crystal  functional  work per unit area to rigidly separate the interface [J/m2]
Zn(10-10) contact to 1L Sb2Te3  ML-r2SCAN+rVV10  0.45
ZrSiS contact to 1L GaTe  ML-r2SCAN+rVV10  0.29
Ni(111) contact to 1L α-In2Se3 (tetrahedral In down)  ML-r2SCAN+rVV10  1.28
Cd(0001) contact to 1L ZrS2  ML-r2SCAN+rVV10  0.59
monolayer antimonene on IrO2(110)  ML-r2SCAN+rVV10  2.43
Ir(110) contact to 1L BiOI  ML-r2SCAN+rVV10  0.97
Ag(100) contact to 1L arsenene  ML-r2SCAN+rVV10  0.82
Ir(111) contact to 1L WS2  ML-r2SCAN+rVV10  1.19
TaN(100) contact to 1L InSe  ML-r2SCAN+rVV10  2.59
NbC(100) contact to 1L Sb2Te3  ML-r2SCAN+rVV10  0.68
Ag(110) contact to 1L HfS2  ML-r2SCAN+rVV10  0.82
1T-TaSe2 contact to 1L PbI2  ML-r2SCAN+rVV10  0.21
TiC(100) contact to 1L h-BN  ML-r2SCAN+rVV10  0.40
VSe2 contact to 1L ZrSe3  ML-r2SCAN+rVV10  0.30
Zn(0001) contact to 1L Bi2Te3  ML-r2SCAN+rVV10  0.45
Pd(111) contact to 1L α-In2Se3 (octahedral In down)  ML-r2SCAN+rVV10  1.64
Sn(100) contact to 1L PtTe2  ML-r2SCAN+rVV10  0.53
Ti2CCl2 contact to 1L MoSSe (Se side down)  ML-r2SCAN+rVV10  0.29
Re(0001) contact to 1L arsenene  ML-r2SCAN+rVV10  1.74
monolayer WSi2N4 on Fe(110)  ML-r2SCAN+rVV10  0.44
Pt3Sn(111) contact to 1L PbI2  ML-r2SCAN+rVV10  0.34
PdTe2 contact to 1L phosphorene  ML-r2SCAN+rVV10  0.33
Sb(0001) contact to 1L InSe  ML-r2SCAN+rVV10  0.23
monolayer InSe on NiAl(110)  ML-r2SCAN+rVV10  0.37